Rough figures, taken from calculations and perturbed at random.

Property: metastable (4+/3+) charge transition level above the VBM; system: a S–Zr defect pair (S_O–Zr_Ga) in monoclinic Ga₂O₃; approximate HSE06 hybrid DFT value: 0.60 eV.
The approximate r²SCAN with HSE06 band edges result for the Schottky barrier to the conduction band of RhSi in contact with O-terminated diamond(001) (remark: this method failed its lab check) is about 2.2 eV.
We consider F on C's site next to a vacancy of C in 4H-SiC (P63mc) (remark: at or just beyond a band edge in HSE06), for which the approximate HSE06 hybrid DFT (4+/3+) charge transition level above the VBM is about 0.24 eV.
In the approximate HSE06 hybrid DFT description of Zn replacing Al or In at the interface of In₀.₅Al₀.₅As grown on InP(001) (1.43×10¹⁴/cm²), the E_seg (relative to bulk In₀.₅Al₀.₅As) is about -0.1 eV.
Estimated E_seg (relative to bulk In₀.₂₅Ga₀.₇₅N) for the fluorine interstitial at the interface between In₀.₂₅Ga₀.₇₅N and the GaN(0001) substrate (0.95×10¹⁴/cm²) (approximate r2SCAN meta-GGA): 0.05 eV.
Our approximate HSE06 hybrid DFT estimate of the pair binding energy (neutral defects, isolated defects minus complex) for a vacancy–H defect pair (V_Si–Hᵢ) in tetragonal HfSiO₄ (I4₁/amd, no. 141) (remark: the host may rearrange around v_Si–H_i(0); v_Si(0) can rearrange into a lower defect; v_Si can rearrange into a lower defect) is about 6.76 eV.
For Sb replacing As or P at the interface of In₀.₅Ga₀.₅As grown on InP(001) (1.43×10¹⁴/cm²), approximate r2SCAN meta-GGA gives the E_seg (relative to bulk In₀.₅Ga₀.₅As) as 0.06 eV.
Approximate r²SCAN (VASP, relaxed) puts the electron Schottky barrier shift Δφ_Bn for the B-for-Si substitution at plane 5, site 1 (4-fold coordinated by Si) in a-Ti₀.₅₀Si₀.₅₀-on-Si contact sample 3 at about 0.9 eV.
Question: For a Ti–O defect pair (Ti_Hf–Oᵢ) in ferroelectric orthorhombic HfO₂, what is the pair binding energy (neutral defects, isolated defects minus complex) in approximate HSE06 hybrid DFT? Answer: -0.09 eV.
Question: For substitutional Te on the As site at the Al₀.₅Ga₀.₅As/GaAs(001) interface (1.56×10¹⁴/cm²), what is the partition energy in Al₀.₅Ga₀.₅As relative to GaAs in approximate r2SCAN meta-GGA? Answer: about -0.1 eV.
Note on ML h-BN in contact with Tl(101̄0): work per unit area to rigidly separate the interface with approximate r²SCAN+rVV10 is 0.1 J/m².
With approximate HSE06 hybrid DFT, the pair binding energy ((Al_Hf-W_Hf)[5-] formed from Al_Hf[-] + W_Hf[4-], isolated defects minus complex) for an Al–W defect pair (Al_Hf–W_Hf) in monoclinic ordered Hf₀.₅Zr₀.₅O₂ (Pc, no. 7, ordered arrangement of the alloy atoms) (remark: some electrons of Al_Hf–W_Hf(-5) may be the host's own; Al_Hf–W_Hf(-5) may not be converged; some electrons of W_Hf(-4) may be the host's own) is -0.26 eV.
In the approximate r2SCAN meta-GGA description of In migration by the vacancy mechanism in AlN (P63mc, wurtzite, on Al's site, paired with a vacancy of Al, charge -3), the migration barrier within the (0 0 1) plane is 2.12 eV.
The pair binding energy (Fermi level at the valence band maximum, isolated defects minus complex) for a Mg–S defect pair (Mg_In–S_P) in cubic InP (F4̄3m, no. 216), according to approximate HSE06 hybrid DFT, is 0.78 eV.
